Estimates from a network trained on simulations for known or invented materials

Task: estimate the ML-r2SCAN result for Cu1 Ga1 O1 S1 (space group Cc, monoclinic).
Answer: largest gap in the phonon spectrum 87 1/cm

Q: What does ML-r2SCAN give for Zr2N2Se (space group P-3m1)?
A: The largest gap in the phonon spectrum is 86 1/cm.

Task: estimate the ML-r2SCAN result for As1 Cs1 O6 S1 (space group P2<sub>1</sub>2<sub>1</sub>2<sub>1</sub>, orthorhombic).
Answer: largest gap in the phonon spectrum 129 1/cm

Q: What does ML-r2SCAN+U give for F11 Rb4 Sc1 U1 (space group Pnma, orthorhombic)?
A: The largest gap in the phonon spectrum is 45 1/cm.

Task: estimate the ML-r2SCAN result for Bi6 Ga1 O12 (space group R-3, rhombohedral).
Answer: largest gap in the phonon spectrum 20 1/cm

Task: estimate the ML-r2SCAN result for Sb1 Se1 Zn1 (space group P2<sub>1</sub>3, cubic).
Answer: largest gap in the phonon spectrum 10 1/cm

Task: estimate the ML-r2SCAN result for Hg2 O2 Pb1 (space group R-3m, rhombohedral).
Answer: largest gap in the phonon spectrum 50 1/cm

Q: What does ML-r2SCAN give for Ge9 Ni10 Ta5 (space group Cm, monoclinic)?
A: The largest gap in the phonon spectrum is 7 1/cm.